Formula	Space group	Method	Formation energy with spin-orbit coupling [eV/atom]
monoclinic AgUVO6	P2_1/c, no. 14	ML-r2SCAN	-2.52